# Surrogate-model predictions for real and hypothetical materials (not calculations)

When BaCa7Ti8O24 (Pm-3m) is calculated with ML-r²SCAN+SOC, the r2SCAN Eg w/ SOC is 2.41 eV.

When Mg₂Cs₂Te₃ (C2/m) is calculated with ML-r²SCAN+SOC, the r2SCAN Eg w/ SOC is 2.27 eV.

When N₁₈H₁₈O₄ (P1̄) is calculated with ML-r²SCAN+SOC, the r2SCAN Eg w/ SOC is 3.94 eV.

We ran ML-r²SCAN+SOC on ZnSr₂Te₃ (Pnma) and found that its r2SCAN Eg w/ SOC is 1.59 eV.

When Ca₆Ge₄As₂S₇ (P1̄) is calculated with ML-r²SCAN+SOC, the r2SCAN Eg w/ SOC is 1.14 eV.

When SiH₁₂C₃O₂₀ (P2₁/c) is calculated with ML-r²SCAN+SOC, the r2SCAN Eg w/ SOC is 6.12 eV.

We ran ML-r²SCAN+SOC on Rb3AsSe4 (Pmn21) and found that its r2SCAN Eg w/ SOC is 1.55 eV.

When scandium pyrogermanate (C2/m) is calculated with ML-r²SCAN+SOC, the r2SCAN Eg w/ SOC is 4.95 eV.

When Y₃PdNa₃O₈ (C2/m) is calculated with ML-r²SCAN+SOC, the r2SCAN Eg w/ SOC is 2.11 eV.

When KBr₄ (C2/m) is calculated with ML-r²SCAN+SOC, the r2SCAN Eg w/ SOC is 1.80 eV.

When Ag₃CdSr₉Te₄Se₁₅ (P1̄) is calculated with ML-r²SCAN+SOC, the r2SCAN Eg w/ SOC is 0.41 eV.

We ran ML-r²SCAN+SOC on Mo₂RuS₄ (P1̄) and found that its r2SCAN Eg w/ SOC is 0.65 eV.

We ran ML-r²SCAN+SOC on Rb2LaYTe4 (P2/m) and found that its r2SCAN Eg w/ SOC is 1.56 eV.

We ran ML-r²SCAN+SOC on GaCu₂Hf₂Sb (I4̄2d) and found that its r2SCAN Eg w/ SOC is 0.22 eV.

We ran ML-r²SCAN+SOC on ZrCu₂Ba₂S₅ (C2/m) and found that its r2SCAN Eg w/ SOC is 0.28 eV.

When LiNaB₂C₂ (P6̄m2) is calculated with ML-r²SCAN+SOC, the r2SCAN Eg w/ SOC is 0.86 eV.

When GaAl₇Se₈ (R3m) is calculated with ML-r²SCAN+SOC, the r2SCAN Eg w/ SOC is 1.67 eV.

When La2SiF2 (P-3m1) is calculated with ML-r²SCAN+SOC, the r2SCAN Eg w/ SOC is 0.46 eV.

When C₈H₃NOS₂ (P2₁/c) is calculated with ML-r²SCAN+SOC, the r2SCAN Eg w/ SOC is 2.18 eV.

When CsSe₂ (I4̄2d) is calculated with ML-r²SCAN+SOC, the r2SCAN Eg w/ SOC is 1.38 eV.

We ran ML-r²SCAN+SOC on ZrF4 (C2/c) and found that its r2SCAN Eg w/ SOC is 5.97 eV.

When C₆H₆CdCl₂N₄ (P2₁/c) is calculated with ML-r²SCAN+SOC, the r2SCAN Eg w/ SOC is 3.49 eV.

When Cd₇Te₃P₄O₂₃ (C2/m) is calculated with ML-r²SCAN+SOC, the r2SCAN Eg w/ SOC is 3.45 eV.

When AgRbFrTeBr₇ (Cm) is calculated with ML-r²SCAN+SOC, the r2SCAN Eg w/ SOC is 1.51 eV.